Properties predicted by machine learning for materials that may not exist (not calculations).

Crystal	Space group	Theory	Bulk modulus [GPa]
MgAgGa	Immm, No. 71	ML-r2SCAN	70
MgGa2GeP4	Pmn21, No. 31	ML-r2SCAN	79
MgNi4O5	I4/m, No. 87	ML-r2SCAN	207
ZrTi4V3	Pmmm	ML-r2SCAN	99